Approximate values: calculated results with some random noise added.

For the interface of In0.3125Al0.6875As0.875Sb0.125 with In0.4375Al0.125Ga0.4375As, pseudomorphic on InP(110), approximate HSE06 with spin–orbit coupling gives the ΔEv (In0.3125Al0.6875As0.875Sb0.125 relative to In0.4375Al0.125Ga0.4375As) as -0.2 eV.
Next is the interface of Hg0.3125Zn0.4375Cd0.25S with ZnTe0.375S0.625, pseudomorphic on ZnSe(001), where approximate HSE06 with spin–orbit coupling puts the ΔEv (Hg0.3125Zn0.4375Cd0.25S relative to ZnS0.625Te0.375) at -0.89 eV.
With approximate HSE06 with spin–orbit coupling, the ΔEv (In0.0625Al0.4375Ga0.5As relative to Al0.5625Ga0.4375As0.75P0.25) for In0.0625Al0.4375Ga0.5As/Al0.5625Ga0.4375As0.75P0.25 on GaAs(001) is 0.29 eV.
In the approximate HSE06 with spin–orbit coupling description of GaSb/In0.875Ga0.125As0.625Sb0.375 on GaSb(001) (remark: a layer has next to no gap), the ΔEv (GaSb relative to In0.875Ga0.125As0.625Sb0.375) is 0.33 eV.
The ΔEv (In0.5Al0.5As relative to AlAs0.5Sb0.5) for the interface of Al0.5In0.5As with AlSb0.5As0.5, pseudomorphic on In0.9375Ga0.0625P(001), according to approximate HSE06 with spin–orbit coupling, is -0.42 eV.
If approximate HSE06 with spin–orbit coupling is used for the interface of Ga0.9375In0.0625Sb with In0.375Al0.625As0.4375Sb0.5625, pseudomorphic on GaSb(001), the resulting ΔEv (In0.0625Ga0.9375Sb relative to In0.375Al0.625As0.4375Sb0.5625) is about 0.47 eV.
What does approximate HSE06 with spin–orbit coupling give for the ΔEv (Hg0.625Cd0.375S relative to MgSe) of the interface of Cd0.375Hg0.625S with MgSe, pseudomorphic on Hg0.625Cd0.375S(001)? about 0.7 eV.
Property: ΔEv (Hg0.375Cd0.625Se0.5625Te0.4375 relative to CdTe); system: Hg0.375Cd0.625Se0.5625Te0.4375/CdTe on CdTe(001); approximate HSE06 with spin–orbit coupling value: -0.2 eV.
What does approximate HSE06 with spin–orbit coupling give for the ΔEv (InAs0.625Sb0.375 relative to In0.0625Al0.25Ga0.6875Sb) of the interface of InSb0.375As0.625 with In0.0625Al0.25Ga0.6875Sb, pseudomorphic on GaSb(001) (remark: a layer has next to no gap)? -0.23 eV.
Evaluating the ΔEv (In0.3125Al0.6875As0.375Sb0.625 relative to In0.125Al0.6875Ga0.1875Sb) for the interface of In0.3125Al0.6875As0.375Sb0.625 with In0.125Al0.6875Ga0.1875Sb, pseudomorphic on GaSb(001) with approximate HSE06 with spin–orbit coupling gives -0.16 eV.
Within the approximate HSE06 with spin–orbit coupling approximation, the ΔEv (Zn0.4375Mg0.5625S0.0625Se0.9375 relative to GaAs) for the interface of Zn0.4375Mg0.5625S0.0625Se0.9375 with GaAs, pseudomorphic on GaAs(110) takes the value -1.33 eV.
